Machine-learning estimates, not calculations

Pmmn Ag3Sn(021) on P63/mmc Hf(10-11)
functional: ML-predicted r²SCAN+rVV10
work of separation per unit area: 2.96 J m⁻²